indium orthotantalate (#13), W dopant on a Ta site (W_Ta) by ML-DFT-HSE06 (remark: further charges may be stable) => E(0/-) - E_VBM 4.6 eV